Estimates for ideal, clean interfaces

Crystal, Theory, Remark, Ideal work of separation [J/m²]
P21212 Pd7Se4(010) on Fm-3m Ir2P(111), ML-r2SCAN+rVV10, -, 2.66
Ag2F(01-11) with a CoAl(110) overlayer, ML-r2SCAN+rVV10, -, 2.21
P63/mmc GaS(0001) on Pa-3 ZnSe2(110), ML-r2SCAN+rVV10, -, 0.25
PtSn2(110) with a TaS2(0001) overlayer, ML-r2SCAN+rVV10, -, 0.75
MgB2(10-10) with a Nd(0001) overlayer, ML-r2SCAN+rVV10, -, 3.57
Ca3BiN(110) with a RhSi(110) overlayer, ML-r2SCAN+rVV10, this method failed a lab check: work of separation, 2.05
I4/mmm SrGa4(112) on Fm-3m Co2FeGa(100), ML-r2SCAN+rVV10, -, 2.86
NbAu2(10-10) with a TaN(10-11) (P-6m2) overlayer, ML-r2SCAN+rVV10, -, 4.63
Pmn21 Cu2HgSiSe4(110) on Fm-3m Rb2O(100), ML-r2SCAN+rVV10, -, 0.68
TiTc(100) with a TmMg(100) overlayer, ML-r2SCAN+rVV10, -, 3.67
P4/mmm TiAl(101) on I4/mmm Sr4As2O(001), ML-r2SCAN+rVV10, this method failed a lab check: work of separation, 1.28
Ag(001) on W2B(101) (CuAl2 structure), ML-r2SCAN+rVV10, "this method has passed no lab check, and failed one on pairs that react", 2.98